Surrogate-model predictions

1. cubic ZrRu(111) on top of cubic Laves phase HfMo2(111): ML-r2SCAN+rVV10 work of separation per unit area 4.59 J/m2
2. matlockite-type BaHBr(001) on top of cubic NaF(100): ML-r2SCAN+rVV10 work of separation per unit area 0.24 J/m2
3. tetragonal Ti5Si4(001) on top of half-Heusler YPtSb(100): ML-r2SCAN+rVV10 (remark: this method failed a lab check: work of separation) work of separation per unit area 2.83 J/m2
4. tetragonal SrNb4O6(001) on top of tetragonal Pt2Si(112): ML-r2SCAN+rVV10 work of separation per unit area 1.89 J/m2